* Cd<sub>2</sub>Nb<sub>2</sub>O<sub>7</sub> (cadmium pyroniobate) (C2/m): ML-r²SCAN vibrational free energy (600 K) -77 meV/atom
* HfPd2 (Pm-3n): ML-r²SCAN vibrational free energy (600 K) -207 meV/atom
* F<sub>2</sub>S (Pbcm): ML-r2SCAN+rVV10 vibrational free energy (600 K) -105 meV/atom
* Tl<sub>3</sub>Sb<sub>5</sub>O<sub>12</sub> (I-43m): ML-r²SCAN vibrational free energy (600 K) -104 meV/atom
* BaLiY<sub>2</sub>AlTe<sub>6</sub> (C2/c): ML-r2SCAN+rVV10 vibrational free energy (600 K) -218 meV/atom
* Ba<sub>8</sub>Pt<sub>3</sub>S<sub>5</sub> (P4/mmm): ML-r²SCAN vibrational free energy (600 K) -232 meV/atom
* BaV<sub>2</sub>Te<sub>2</sub>O<sub>10</sub> (R3): ML-r2SCAN+U vibrational free energy (600 K) -62 meV/atom
* SiSeO (P2<sub>1</sub>/c): ML-r2SCAN+rVV10 vibrational free energy (600 K) -69 meV/atom
* Ta<sub>3</sub>P<sub>6</sub>RhSc<sub>24</sub> (R3): ML-r²SCAN vibrational free energy (600 K) -132 meV/atom
* RbCr(SeO<sub>4</sub>)<sub>2</sub> (P4): ML-r2SCAN+U vibrational free energy (600 K) -52 meV/atom
* SrRu<sub>2</sub>Sb<sub>2</sub> (I4/mmm): ML-r²SCAN vibrational free energy (600 K) -179 meV/atom
* Ba<sub>2</sub>In<sub>17</sub> (R-3m): ML-r²SCAN vibrational free energy (600 K) -289 meV/atom
* SrNb<sub>2</sub>O<sub>6</sub> (strontium metaniobate) (Pbcn): ML-r²SCAN vibrational free energy (600 K) -51 meV/atom
* Co<sub>2</sub>IrPt<sub>2</sub> (R-3m): ML-r²SCAN vibrational free energy (600 K) -166 meV/atom
* GaAlCO (P63mc): ML-r²SCAN vibrational free energy (600 K) -6 meV/atom
* CuFe<sub>2</sub>(PO<sub>4</sub>)<sub>2</sub>(OH)<sub>2</sub> (P-1): ML-r2SCAN+U vibrational free energy (600 K) 26 meV/atom